Values estimated by a neural network for materials that may not exist (not first-principles results).

With an ML model of a dielectric-dependent hybrid+SOC, we obtain for SrSnO3/KTa0.5Nb0.5O3 on SrSn0.75Ti0.25O3(001) (remark: this method failed a lab check) a VBO (SrSnO3 − KTa0.5Nb0.5O3) of -0.63 eV.

With ML-HSE06 hybrid DFT, we obtain for LiNbO2 (Cm) a predicted bandgap energy of 2.21 eV.

With ML-r2SCAN meta-GGA, we obtain for the (112) facet of KIr2PtGa4 (P4/mmm) a surface energy σ of 0.84 J/m².

Calculations on TiAl (101)/TiO2-terminated SrTiO3 (001) (cubic perovskite type) with ML-r2SCAN+rVV10 (remark: this method failed a lab check) yield a work of separation W_sep of 2.07 J/m².

With ML-HSE06 hybrid DFT, we obtain for amorphous Si52Ti33Sc15 oxynitride with 20% N (remark: a learned potential made the glass) a predicted electronic gap counting tail states of 3.39 eV.

With ML-r2SCAN+rVV10, we obtain for the (110) facet of BaWO3 (Pm-3m) a workfunction of 3.45 eV.

Calculations on the TaCr2/ZnSe (001) interface with ML-r2SCAN meta-GGA yield an interface energy E_int of 1.14 J/m².

With ML-r2SCAN meta-GGA, we obtain for KTlRuF6 (I-4m2) an electron effective mass of 33 mₑ.

With ML-r2SCAN with HSE06 band edges, we obtain for substitutional yttrium on the tin site in Mg2SnGeP4 (I-4) (remark: further charges may be stable) an acceptor ionization energy (0/−1) of 0.30 eV.

With ML-r2SCAN and r2SCAN+rVV10, we obtain for CsHoS2 (R-3m) a high-frequency relative permittivity of 4.67.

With ML-r2SCAN meta-GGA, we obtain for the (20-21) facet of NaTi12B6N6S6 (P-62m) a workfunction of 3.95 eV.

With ML-r2SCAN meta-GGA, we obtain for the (131) facet of K2CuSb (Cmcm) a surface energy σ of 0.32 J/m².

With ML-r2SCAN meta-GGA, we obtain for crystalline Pt3Ag on an amorphous HfO2 substrate, with 4.5 O/nm² at the interface (remark: a learned potential made the glass; this method failed a lab check) an effective metal work function of 6.09 eV.

With ML-r2SCAN+rVV10, we obtain for the (130) facet of Ba3Bi2O (Pbam) a surface energy σ of 0.60 J/m².

Calculations on I4/mmm MoSi2(001) on I-42d ZnSnAs2(110) with ML-r2SCAN+rVV10 with HSE06 band edges (remark: this method failed a lab check) yield an n-type barrier height of 0.15 eV.

With ML-r2SCAN+rVV10, we obtain for C16H17ClO4 (P-1) a hole eff. mass of 11.8 mₑ.

Calculations on the (001) facet of VO(AsO4) (Pnma) with ML-r2SCAN meta-GGA yield a surface energy σ of 0.55 J/m².

Calculations on Zr-Ti-Hf-Y-O glass (cation ratio Zr:Ti:Hf:Y = 32:30:29:9) with ML-r2SCAN+rVV10 (remark: a learned potential made the glass) yield a gravimetric density of 6.24 g cm⁻³.

Calculations on Tl2Mg3S4 (C2/c) (at 300 K) with ML-r2SCAN+rVV10 yield a lattice thermal conductivity without isotope scattering of 0.79 W/m·K.

Calculations on TaHS2 (Pna2_1) with ML-r2SCAN+rVV10 yield a hole eff. mass of 1.39 mₑ.

With ML-r2SCAN with HSE06 band edges, we obtain for O vacancy in Ra3Al2Ge3O12 (Ia-3d) (remark: further charges may be stable) an acceptor ionization energy (0/−1) of 4.59 eV.

Calculations on 1L-α-In2Se3 (tetrahedral In down)/In (101) with ML-r2SCAN+rVV10 with HSE06 band edges (remark: this method failed a lab check) yield an n-type barrier height of 0.15 eV.

Calculations on RaSrCo4O8 (Cmmm) (temperature: 300) with ML-r2SCAN meta-GGA yield a κ_L (avg., isotopically pure, 300 K, r2SCAN-BTE) of 7.4 W/m·K.

With ML-r2SCAN meta-GGA, we obtain for SmZnAsPd4 (P-3m1) a heat of formation of -0.70 eV/atom.